Predictions of a model fitted to DFT for real and hypothetical materials (not calculations):

Crystal & Theory & Remark & Result \\
\hline
amorphous As$_{21}$Ga$_9$Ge$_{20}$Se$_{38}$Te$_{12}$ & ML-HSE06 & a learned potential made the glass & predicted bandgap energy with band tails omitted 1.82 eV \\
amorphous As74Ti26 oxide & ML-HSE06 & a learned potential made the glass & predicted gap with tail states 4.30 eV \\
amorphous Si$_{0.87}$Sr$_{0.13}$O$_x$N$_y$ (N/(N+O) = 0.29) & ML-HSE06 & a learned potential made the glass & predicted gap with tail states 4.44 eV \\
amorphous Si$_{0.8}$Sc$_{0.11}$Ti$_{0.09}$O$_x$N$_y$ (N/(N+O) = 0.13) & ML-r2SCAN & a learned potential made the glass & predicted gap with tail states 2.65 eV \\
amorphous Ge$_{60}$Se$_{23}$Te$_{17}$ & ML-HSE06 & a learned potential made the glass & predicted bandgap energy with band tails omitted 1.42 eV \\
amorphous Ga10Ge10Te80 & ML-HSE06 & a learned potential made the glass & predicted bandgap energy with band tails omitted 1.24 eV \\
amorphous Ga$_{0.55}$Ta$_{0.24}$Al$_{0.14}$La$_{0.07}$O$_x$N$_y$ (N/(N+O) = 0.21) & ML-r2SCAN & a learned potential made the glass & predicted gap with tail states 2.99 eV \\
amorphous Si$_{0.78}$Mg$_{0.22}$O$_x$N$_y$ (N/(N+O) = 0.09) & ML-r2SCAN & a learned potential made the glass & predicted gap with tail states 3.92 eV \\
amorphous Si$_{0.88}$Y$_{0.12}$O$_x$N$_y$ (N/(N+O) = 0.37) & ML-r2SCAN & a learned potential made the glass & predicted gap with tail states 3.53 eV \\
amorphous Sr$_{0.51}$Si$_{0.24}$Mg$_{0.25}$O$_{1.24}$ & ML-r2SCAN & a learned potential made the glass & predicted gap with tail states 3.72 eV \\
amorphous As$_{33}$Ga$_{37}$Se$_{30}$ & ML-HSE06 & a learned potential made the glass & predicted bandgap energy with band tails omitted 2.17 eV \\
amorphous Al$_{0.46}$Te$_{0.46}$La$_{0.08}$O$_x$N$_y$ (N/(N+O) = 0.15) & ML-HSE06 & a learned potential made the glass & predicted gap with tail states 3.42 eV \\
amorphous Si69Al19Y12 oxide & ML-HSE06 & a learned potential made the glass & predicted gap with tail states 5.90 eV \\
amorphous Al$_{0.36}$Si$_{0.33}$Mg$_{0.31}$O$_{1.51}$ & ML-HSE06 & a learned potential made the glass & predicted gap with tail states 5.29 eV \\
amorphous Si$_{0.65}$Ba$_{0.29}$Ta$_{0.06}$O$_{1.74}$ & ML-r2SCAN & a learned potential made the glass & predicted gap with tail states 4.22 eV \\
amorphous Si87Ti8Al5 oxide & ML-HSE06 & a learned potential made the glass & predicted gap with tail states 5.13 eV \\